Estimated by a model fitted to DFT

formula  functional  remark  work of separation [J/m²]
Cs2HgO2(110) covered by Mo2C(101)  ML-r2SCAN+rVV10  this method failed a lab check: work of separation  1.4
SrCN2(01-12) covered by RuO2(100)  ML-r2SCAN+rVV10  this method failed a lab check: work of separation  0.9
I4/mmm Y2BiO2(001) on Pm-3m KTaO3(100)  ML-r2SCAN+rVV10  this method failed a lab check: work of separation  1.1
LiPd(0001) covered by ThIr5(0001)  ML-r2SCAN+rVV10  -  3.6
V(110) covered by HfMo2(100)  ML-r2SCAN+rVV10  -  5
Cd(10-11) covered by Ta(100)  ML-r2SCAN+rVV10  -  2.8
NaLuS2(10-14) covered by BaO2(001)  ML-r2SCAN+rVV10  -  1.1
K2S3(010) covered by GeSb2Te4(0001)  ML-r2SCAN+rVV10  -  0.3